According to ML-r2SCAN+rVV10 with HSE06 band edges, a zinc vacancy (V_Zn) in cubic ZnSe (zinc(II) selenide) in F-43m, No. 216 (in the growth regime where the defect forms most readily) (remark: further charges may be stable) has a defect formation energy at mid-gap of 1.01 eV.